Within ML-r²SCAN + spin-orbit coupling, CdGe2MgP4 in I-4 is found to have a VB spin splitting of 0.04 meV. Ba4Ca2O12TeW in C2/c was studied in ML-r²SCAN + spin-orbit coupling, where its VB spin splitting equals 0.00 meV. Within ML-r²SCAN + spin-orbit coupling, AsCa2O7P in Cm is found to have a VB spin splitting of 0.05 meV. Within ML-r²SCAN + spin-orbit coupling, Sm3YZr4O14 in R-3m is found to have a VB spin splitting of 0.00 meV.